# Neural-network predictions for real and hypothetical materials

* LaRh₂Cu intermetallic [P4/mmm]: ML-r²SCAN estimated band gap 0.00 eV
* In₈As₇P [F4̄3m], point defect Au(In): ML-DD-RSH-CAM (remark: further charges may be stable) transition level above valence band (0/-1) 0.29 eV
* Cu₂MnHfSe₄ (copper manganese hafnium selenide) [Pmn2₁]: ML-r2SCAN+rVV10 estimated band gap 1.34 eV
* Ni₂Ga₃ intermetallic [P3̄m1], single Ga ↔ Ni site swap, charge: 0: ML-r²SCAN energy to exchange two nearby atoms 2.02 eV